# Properties predicted by machine learning

| compound | symmetry | theory | elastic shear modulus [GPa] |
|---|---|---|---|
| C$_2$H$_{12}$N$_6$O$_6$S$_2$Zn | Fdd2 | ML-r²SCAN+rVV10 | 10.3 |